Q: What does ML-r2SCAN meta-GGA give for UNb5AlPt3 (space group C2/m)?
A: The 66 component of the elastic stiffness tensor in Voigt notation is 68.1 GPa.

Task: estimate the ML-r²SCAN+rVV10 result for tetragonal iron platinum (101) on cubic gallium arsenide (110).
Answer: interface dipole (ID) 0.47 eV

Q: What does ML-r²SCAN+U give for trigonal LiFe3(SeO3)2F6 (space group P-3m1, trigonal)?
A: The predicted E_g^dir is 2.62 eV.

Task: estimate the ML-r2SCAN meta-GGA result for monoclinic MgHf2Cr2C2 (space group Cm, monoclinic).
Answer: average volume per atom 14.2 Å³/atom

Task: estimate the ML-r²SCAN+rVV10 shifted to the HSE06 gap result for monoclinic RbBeBr3 (space group C2/m, monoclinic).
Answer: birefringence at 589 nm 0.0210

Task: estimate the ML-r2SCAN meta-GGA result for cubic Zr3Cr2CuBSe7 (space group Fd-3m, cubic).
Answer: CIELAB lightness L* 66.4

Q: What does ML-r2SCAN meta-GGA give for monoclinic Nd3AsO3 (space group C2/m, monoclinic)?
A: The electron polaron binding energy is 82 meV.

Task: estimate the ML-r²SCAN+U result for triclinic Sr5Li3Ag2Mo5Cl12F18 (space group P-1, triclinic).
Answer: spacing of the two lowest conduction bands in the spin channel of the CBM 0.22 eV

Task: estimate the ML-r2SCAN meta-GGA result for monoclinic VW (space group P2_1/m, monoclinic).
Answer: Im ε_inter at ħω = 5 eV 20.3

Q: What does ML-r2SCAN meta-GGA give for orthorhombic Nb12NiSi3 (space group Pmmm, orthorhombic)?
A: The lowest unscreened intraband plasma energy over electric-field directions is 2.37 eV.

Q: What does ML-r2SCAN meta-GGA give for triclinic In8Cr(PF6)7F6 (space group P1, triclinic)?
A: The highest zone-centre LO frequency is 923 cm-1.

Q: What does ML-r2SCAN meta-GGA give for hexagonal Ca5GeSb3 (space group P6_3/mcm, hexagonal)?
A: The CIELAB lightness L* is 69.1.

Q: What does ML-r2SCAN meta-GGA give for Y2Pd7Pt7 (space group Fm-3m)?
A: The DOS at the Fermi level is 1.03 per eV per atom.

Task: estimate the ML-r2SCAN meta-GGA result for La2CaPt3Ge4 (space group P-4m2).
Answer: fraction of incident sunlight absorbed by an opaque specimen 46.5 %

Task: estimate the ML-HSE06 hybrid DFT result for monoclinic Lu2Sc2MoW3O17 (space group P2/m, monoclinic).
Answer: reflectivity below the band gap 0.142

Task: estimate the ML-r2SCAN meta-GGA result for monoclinic Cu2NbO5 (space group C2/c, monoclinic).
Answer: figure of merit ρ_0λ 158 ×10⁻¹⁶ Ω m²

Q: What does ML-r2SCAN meta-GGA give for Mg4Pd5Ga (space group P4/mmm)?
A: The lowest free-carrier plasma energy is 5.81 eV.

Q: What does ML-r2SCAN meta-GGA give for hexagonal BiNb4S8 (space group P6_3/mmc, hexagonal)?
A: The figure of merit ρ_0λ is 46.5 ×10⁻¹⁶ Ω m².

Task: estimate the ML-HSE06 hybrid DFT result for orthorhombic Li3Mn2TaO6 (space group Fddd, orthorhombic).
Answer: mass density 5.62 g/cm³

Q: What does ML-r²SCAN+U give for hexagonal YbCoO3 (space group P6_3cm, hexagonal)?
A: The ab-plane hole mass is 9.1 m_e.

Q: What does ML-r2SCAN meta-GGA give for the neutral Y vacancy in tetragonal YTi2Pd9 (space group P4/mmm, tetragonal) (Y-rich)?
A: The energy of formation with atoms fixed at their unrelaxed positions is 4.57 eV.

Q: What does ML-r²SCAN shifted to the HSE06 gap give for monoclinic Li6PbO5 (space group P2_1/m, monoclinic)?
A: The birefringence at 589 nm is 0.057.

Q: What does ML-r²SCAN+rVV10 shifted to the HSE06 gap give for orthorhombic CdHI (space group Cmc2_1, orthorhombic)?
A: The E_onset (direct absorption, α = 1/μm) is 3.39 eV.

Task: estimate the ML-r²SCAN+rVV10 shifted to the HSE06 gap result for FeSnOSe (space group Pca21).
Answer: α at 589 nm (direct transitions only) 4.2 per μm

Task: estimate the ML-r2SCAN meta-GGA result for monoclinic AlVTe2O8 (space group P2_1/c, monoclinic).
Answer: equivalent Debye temperature for the first phonon frequency moment 764 K

Q: What does ML-r2SCAN meta-GGA give for monoclinic La6MgSc4Zn4Au2 (space group C2, monoclinic)?
A: The rms band velocity at the Fermi level is 1.95 ×10⁵ m/s.

Task: estimate the ML-r²SCAN+rVV10 result for Al(111) on Pt2Si(101) (ThH2 structure) (remark: this method failed a lab check).
Answer: wetting angle 2 °

Task: estimate the ML-r2SCAN meta-GGA result for orthorhombic LaCu5Al2 (space group Immm, orthorhombic).
Answer: visible light transmission (VLT) through a 10 nm film 39.6 %

Q: What does ML-r²SCAN+rVV10 and HSE06 give for hexagonal Ca2Y2O5 (space group P6_3mc, hexagonal)?
A: The strongest infrared line wavenumber is 289 cm-1.

Task: estimate the ML-r2SCAN meta-GGA result for tetragonal ScSbO4 (space group I4_1/amd, tetragonal).
Answer: cohesive energy with SOC 5.36 eV/atom

Task: estimate the ML-r²SCAN+U shifted to the HSE06 gap result for rhombohedral NiPtRh2O6 (space group R3, rhombohedral).
Answer: refractive index at 589 nm 3.25

Task: estimate the ML-r²SCAN+rVV10 with HSE06 band edges result for a MAX-phase Zr2InN(0001) contact on tetragonal AlGaAs2(100) [zincblende (110)] (remark: this method failed a lab check).
Answer: E_F − E_v at the interface 1.14 eV